These calculated values have been blurred a little, so none is exact.

Modelling migration of the Sn_Ge–V_Ge pair in tetragonal GeO₂ (germanium oxide) (P4₂/mnm, rutile, q=-4) with approximate HSE, one finds that the migration energy along [0 0 1] is about 2.80 eV.
For largely disordered AgZr on amorphous Al2O3 with 2 O/nm² between them (remark: a learned potential made the glass), the W_sep (unrelaxed) expected from approximate r²SCAN is about 3.18 J/m2.
Question: For the GaS/BiI₃ vdW heterojunction, what is the conduction band offset of GaS with respect to BiI₃ in approximate r2SCAN+rVV10 with HSE06 band edges? Answer: about 1.06 eV.
For the HfSSe/ZrS₂ vdW heterojunction (remark: this method failed a lab check: barrier for holes), approximate r2SCAN+rVV10 with HSE06 band edges gives the valence band offset of ZrS₂ with respect to HfSSe as -0.6 eV.
For reference, the approximate HSE migration energy (E_m) for three-dimensional transport for Siᵢ migration in cubic GaP (gallium(III) phosphide) (F4̄3m, zinc-blende, q=0) is about 0.80 eV.
With the approximate r2SCAN+rVV10 functional, the W_sep for a TaAs₂(101̄) (C2/m)/BaAu₂O₄(112) (I4₁/a) junction (remark: this method failed a lab check: work of separation) works out to 2.2 J/m2.
Question: For migration of the In_Ta–V_Ta pair in cubic Ta (tantalum metal) (Im3̄m, bcc), what is the vacancy–solute binding energy (positive values indicate attraction) in approximate r²SCAN? Answer: 0.2 eV.
The complex binding energy ((Ga_Al-V_O)²⁺ from Ga_Al⁰ + V_O²⁺, isolated defects minus complex) for the O vacancy next to a substitutional Ga impurity at the Al site in corundum (aluminium oxide), according to approximate HSE, is 0.6 eV.
The approximate HSE value of the complex binding energy (neutral pair from neutral constituents, isolated defects minus complex) for interstitial F next to a substitutional O impurity at the C site in 4H-carborundum (P6₃mc) is 4.76 eV.
Next is arsenene on WSi2N4, where approximate r2SCAN+rVV10 with HSE06 band edges puts the conduction band offset of arsenene with respect to WSi₂N₄ at -0.66 eV.
For the transition level ε(+/−) measured from the VBM of an O self-interstitial next to a substitutional Ti impurity at the In site in cubic indium sesquioxide, approximate PBE0 yields about 3.2 eV.
For ML BiOI in contact with Ru(101̄0) (remark: this method failed a lab check: a barrier's change between two contacts, against spectra), approximate r2SCAN+rVV10 with HSE06 band edges gives the electron barrier height as about -0.49 eV.
Within approximate r²SCAN, the transition level ε(+/−) measured from the VBM for a substitutional N impurity at the O site next to a substitutional Mg impurity at the Al site in rhombohedral lanthanum aluminum oxide (R3̄c) (remark: Mg_Al–N_O(+1) has rearranged away from the named sites; the host may rearrange around Mg_Al–N_O(+1)) comes to about 1.08 eV.
Approximate r²SCAN | the InAs/GaSb(001) interface | conduction band offset of InAs with respect to GaSb | about -0.59 eV
Density functional theory with approximate HSE puts the complex binding energy (neutral pair from neutral constituents, isolated defects minus complex) for a substitutional Y impurity at the Ca site next to a substitutional O impurity at the F site in cubic CaF₂ (calcium difluoride) (Fm3̄m) at 5.60 eV.
